# Output of a DFT surrogate for materials that may not exist (not first-principles results)

We ran an ML model of a dielectric-dependent hybrid+SOC on SrZr0.25Ti0.75O3/SrZr0.5Sn0.5O3 on Ba0.5Pb0.5HfO3(001) (remark: this method failed a lab check) and found that its electron barrier from the first layer into the second is 2.3 eV.
When the interface of potassium tantalate with La$_x$Y$_{1-x}$ScO$_3$ (x = 0.5) grown on GdScO$_3$(001) is calculated with an ML model of a dielectric-dependent hybrid+SOC (remark: this method failed a lab check), the electron barrier from the first layer into the second is 2.7 eV.
We ran an ML model of a dielectric-dependent hybrid+SOC on SrZrO3/NaTaO3 on BiAl0.25Sc0.75O3(001) (remark: this method failed a lab check) and found that its electron barrier from the first layer into the second is -1.4 eV.
When the interface of β-(Al$_x$In$_{1-x}$)$_2$O$_3$ (x = 0.75) with β-(Al$_x$Ga$_{1-x}$)$_2$O$_3$ (x = 0.75) grown on β-Al$_{1.5}$In$_{0.25}$Ga$_{0.25}$O$_3$(001) is calculated with an ML model of a dielectric-dependent hybrid+SOC (remark: this method failed a lab check), the electron barrier from the first layer into the second is 0.6 eV.
When the interface of Sr$_x$Ca$_{1-x}$HfO$_3$ (x = 0.5) with barium titanate grown on BaTiO$_3$(001) is calculated with an ML model of a dielectric-dependent hybrid+SOC (remark: this method failed a lab check), the electron barrier from the first layer into the second is -2.5 eV.
When the interface of K$_{0.5}$Na$_{0.5}$Ta$_{0.75}$Sb$_{0.25}$O$_3$ with La$_x$Y$_{1-x}$ScO$_3$ (x = 0.5) grown on YGa$_{0.25}$Lu$_{0.75}$O$_3$(001) is calculated with an ML model of a dielectric-dependent hybrid+SOC (remark: this method failed a lab check), the electron barrier from the first layer into the second is 2.5 eV.
When the interface of BaHf$_x$Ti$_{1-x}$O$_3$ (x = 0.5) with SrZr$_x$Ti$_{1-x}$O$_3$ (x = 0.75) grown on BaHf$_{0.75}$Ti$_{0.25}$O$_3$(001) is calculated with an ML model of a dielectric-dependent hybrid+SOC (remark: this method failed a lab check), the electron barrier from the first layer into the second is 0.3 eV.
When YAl0.5Sc0.5O3/Ba0.5Pb0.5Sn0.25Ti0.75O3 on Na0.5Ag0.5SbO3(001) is calculated with an ML model of a dielectric-dependent hybrid+SOC (remark: this method failed a lab check), the electron barrier from the first layer into the second is -3.3 eV.
When the interface of SrZr$_x$Ti$_{1-x}$O$_3$ (x = 0.5) with strontium titanate grown on YScO$_3$(001) is calculated with an ML model of a dielectric-dependent hybrid+SOC (remark: this method failed a lab check), the electron barrier from the first layer into the second is -0.7 eV.
When the interface of sodium tantalate with LaAl$_x$Sc$_{1-x}$O$_3$ (x = 0.5) grown on BaHf$_{0.25}$Ti$_{0.75}$O$_3$(001) is calculated with an ML model of a dielectric-dependent hybrid+SOC (remark: this method failed a lab check), the electron barrier from the first layer into the second is 2.2 eV.
When SrTiO3/CaSnO3 on GdScO3(001) is calculated with an ML model of a dielectric-dependent hybrid+SOC (remark: this method failed a lab check), the electron barrier from the first layer into the second is 0.4 eV.
We ran an ML model of a dielectric-dependent hybrid+SOC on NaSbO3/NaTaO3 on NaSbO3(001) (remark: this method failed a lab check) and found that its electron barrier from the first layer into the second is 1.2 eV.
When the interface of La$_x$Bi$_{1-x}$ScO$_3$ (x = 0.5) with lead titanate grown on SrHf$_{0.25}$Ge$_{0.75}$O$_3$(001) is calculated with an ML model of a dielectric-dependent hybrid+SOC (remark: this method failed a lab check), the electron barrier from the first layer into the second is -1.2 eV.
When the interface of β-Al$_{1.25}$In$_{0.25}$Ga$_{0.5}$O$_3$ with β-AlIn$_x$Ga$_{1-x}$O$_3$ (x = 0.25) grown on β-Ga$_2$O$_3$(−201) is calculated with an ML model of a dielectric-dependent hybrid+SOC (remark: this method failed a lab check), the electron barrier from the first layer into the second is -0.1 eV.
We ran an ML model of a dielectric-dependent hybrid+SOC on the interface of PbSn$_x$Ti$_{1-x}$O$_3$ (x = 0.25) with La$_x$Y$_{1-x}$ScO$_3$ (x = 0.5) grown on Ba$_{0.5}$Pb$_{0.5}$Hf$_{0.25}$Sn$_{0.75}$O$_3$(001) (remark: this method failed a lab check) and found that its electron barrier from the first layer into the second is 2.7 eV.
When the interface of barium titanate with K$_x$Ag$_{1-x}$TaO$_3$ (x = 0.5) grown on Ba$_{0.5}$Pb$_{0.5}$TiO$_3$(001) is calculated with an ML model of a dielectric-dependent hybrid+SOC (remark: this method failed a lab check), the electron barrier from the first layer into the second is 0.3 eV.
When the interface of β-Al$_x$In$_{1-x}$GaO$_3$ (x = 0.75) with β-(Al$_x$Ga$_{1-x}$)$_2$O$_3$ (x = 0.375) grown on β-In$_{0.25}$Ga$_{1.75}$O$_3$(−201) is calculated with an ML model of a dielectric-dependent hybrid+SOC (remark: this method failed a lab check), the electron barrier from the first layer into the second is 0.0 eV.
When the interface of bismuth scandate with PbZr$_x$Ti$_{1-x}$O$_3$ (x = 0.25) grown on Sr$_{0.5}$Pb$_{0.5}$ZrO$_3$(001) is calculated with an ML model of a dielectric-dependent hybrid+SOC (remark: this method failed a lab check), the electron barrier from the first layer into the second is -0.7 eV.
We ran an ML model of a dielectric-dependent hybrid+SOC on the interface of β-Al$_{0.75}$In$_{0.5}$Ga$_{0.75}$O$_3$ with β-(Al$_x$Ga$_{1-x}$)$_2$O$_3$ (x = 0.25) grown on β-Al$_{0.75}$Ga$_{1.25}$O$_3$(001) (remark: this method failed a lab check) and found that its electron barrier from the first layer into the second is 0.4 eV.
When the interface of SrZr$_x$Ti$_{1-x}$O$_3$ (x = 0.75) with Ba$_x$Pb$_{1-x}$TiO$_3$ (x = 0.5) grown on PbSn$_{0.5}$Ti$_{0.5}$O$_3$(001) is calculated with an ML model of a dielectric-dependent hybrid+SOC (remark: this method failed a lab check), the electron barrier from the first layer into the second is -1.1 eV.
We ran an ML model of a dielectric-dependent hybrid+SOC on the interface of potassium niobate with Ba$_x$Pb$_{1-x}$TiO$_3$ (x = 0.5) grown on LaAl$_{0.5}$In$_{0.5}$O$_3$(001) (remark: this method failed a lab check) and found that its electron barrier from the first layer into the second is 0.4 eV.
We ran an ML model of a dielectric-dependent hybrid+SOC on the interface of BaZr$_x$Hf$_{1-x}$O$_3$ (x = 0.25) with lead hafnate grown on Ba$_{0.5}$Pb$_{0.5}$TiO$_3$(001) (remark: this method failed a lab check) and found that its electron barrier from the first layer into the second is -1.3 eV.
When the interface of barium stannate with KTa$_x$Nb$_{1-x}$O$_3$ (x = 0.5) grown on SrZrO$_3$(001) is calculated with an ML model of a dielectric-dependent hybrid+SOC (remark: this method failed a lab check), the electron barrier from the first layer into the second is 0.4 eV.
We ran an ML model of a dielectric-dependent hybrid+SOC on the interface of PbZr$_x$Sn$_{1-x}$O$_3$ (x = 0.25) with yttrium indium oxide grown on BaTiO$_3$(001) (remark: this method failed a lab check) and found that its electron barrier from the first layer into the second is 1.1 eV.
We ran an ML model of a dielectric-dependent hybrid+SOC on Sr0.5Pb0.5Hf0.25Ti0.75O3/BiAl0.5Y0.5O3 on LaScO3(001) (remark: this method failed a lab check) and found that its electron barrier from the first layer into the second is 0.5 eV.
We ran an ML model of a dielectric-dependent hybrid+SOC on the interface of lead titanate with K$_x$Na$_{1-x}$NbO$_3$ (x = 0.5) grown on SrTiO$_3$(001) (remark: this method failed a lab check) and found that its electron barrier from the first layer into the second is -0.4 eV.
When the interface of β-Al$_{0.5}$In$_{0.25}$Ga$_{1.25}$O$_3$ with β-Al$_{1.25}$In$_{0.5}$Ga$_{0.25}$O$_3$ grown on β-Al$_{1.25}$In$_{0.5}$Ga$_{0.25}$O$_3$(001) is calculated with an ML model of a dielectric-dependent hybrid+SOC (remark: this method failed a lab check), the electron barrier from the first layer into the second is 0.2 eV.
We ran an ML model of a dielectric-dependent hybrid+SOC on the interface of PbZr$_x$Ti$_{1-x}$O$_3$ (x = 0.75) with barium stannate grown on NaTaO$_3$(001) (remark: this method failed a lab check) and found that its electron barrier from the first layer into the second is -0.9 eV.
When the interface of Ba$_{0.5}$Sr$_{0.5}$Hf$_{0.25}$Ti$_{0.75}$O$_3$ with potassium niobate grown on CaZrO$_3$(001) is calculated with an ML model of a dielectric-dependent hybrid+SOC (remark: this method failed a lab check), the electron barrier from the first layer into the second is -0.6 eV.
When the interface of Ba$_x$Pb$_{1-x}$HfO$_3$ (x = 0.5) with Ba$_{0.5}$Pb$_{0.5}$Hf$_{0.75}$Ti$_{0.25}$O$_3$ grown on Ca$_{0.5}$Pb$_{0.5}$HfO$_3$(001) is calculated with an ML model of a dielectric-dependent hybrid+SOC (remark: this method failed a lab check), the electron barrier from the first layer into the second is -0.4 eV.
When the interface of NaTa$_x$Nb$_{1-x}$O$_3$ (x = 0.25) with KTa$_x$Nb$_{1-x}$O$_3$ (x = 0.25) grown on SrTiO$_3$(001) is calculated with an ML model of a dielectric-dependent hybrid+SOC (remark: this method failed a lab check), the electron barrier from the first layer into the second is -0.4 eV.
We ran an ML model of a dielectric-dependent hybrid+SOC on the interface of KTa$_x$Nb$_{1-x}$O$_3$ (x = 0.75) with Sr$_x$Pb$_{1-x}$TiO$_3$ (x = 0.5) grown on KTa$_{0.5}$Nb$_{0.5}$O$_3$(001) (remark: this method failed a lab check) and found that its electron barrier from the first layer into the second is 0.2 eV.